Q: What does ML-r2SCAN+rVV10 with HSE06 band edges give for the V(110)–β-YF3-structured YF3(111) interface?
A: The electron barrier height is 3.40 eV.

Task: estimate the ML-DFT-r2SCAN result for a (131)-oriented CuAgFe2O2 surface (Fmmm, no. 69).
Answer: γ_surf 0.80 J/m^2

Task: estimate the ML-r2SCAN+rVV10 with HSE06 band edges result for cubic TbZn(110) on top of cubic CsBr(110) (remark: this method failed a lab check; 4f levels left out).
Answer: electron barrier height 1.21 eV

Task: estimate the ML-r2SCAN+rVV10 result for Zn6Ge9Se16S8 (P-3, no. 147).
Answer: shear modulus 17.3 GPa

Q: What does ML-r2SCAN+U+rVV10 give for Tl3TiBr6 (P21/c)?
A: The CBM effective mass is 4.7 mₑ.

Q: What does ML-r2SCAN with HSE06's shift give for glassy K-doped SiO2 (23 cation % K) (remark: a learned potential made the glass; this method failed a lab check)?
A: The predicted Eg (Tauc) is 6.50 eV.

Task: estimate the ML model of a dielectric-dependent hybrid + SOC result for the KTaO3/Ca0.5Pb0.5Zr0.5Hf0.5O3 interface, pseudomorphic on SrSn0.75Ti0.25O3(001) (remark: this method failed a lab check).
Answer: valence-band edge of KTaO3 above that of Ca0.5Pb0.5Zr0.5Hf0.5O3 -1.10 eV

Q: What does ML-DFT-r2SCAN give for the (010) surface of B2SnO4 (Ama2)?
A: The γ_surf is 0.44 J/m^2.

Q: What does ML-DFT-r2SCAN give for amorphous Si42Sc30Mg23Ti5 oxide (remark: a learned potential made the glass)?
A: The energy of formation is -3.17 eV per atom.

Q: What does ML-r2SCAN+rVV10 give for Si4Se3 (Pmmn, no. 59) (300 K)?
A: The monoisotopic lattice thermal conductivity is 9.6 W/m-K.

Q: What does ML-DFT-r2SCAN give for In8Y3 (C2/m, no. 12)?
A: The shear modulus is 33.2 GPa.

Task: estimate the ML-r2SCAN+U result for a (121)-oriented GaFeNiO4 surface (Imma, no. 74).
Answer: γ_surf 1.60 J/m^2